Rough figures, taken from calculations and perturbed at random

Q: What does approximate r2SCAN give for vacancy-mediated Mg diffusion in GaP in F-43m (zinc-blende, on Ga's site, paired with a vacancy of Ga, charge -4) (remark: The guest and the vacancy have formal charges of one sign, so they may repel, and be kept together only by the definition; In r2SCAN a form with the empty site further from the guest, or the host further rearranged, lies up to 0.3 eV below the lowest compact form; The r2SCAN search in 216 sites also met a path whose top is at only about 1.8 eV)?
A: The diffusion barrier (in all three dimensions) is 2.26 eV.

Q: What does approximate HSE06 give for Mo on W's site next to N on Se's site in 2H-WSe2?
A: The ε(0/-1) referenced to the valence band edge is 0.06 eV.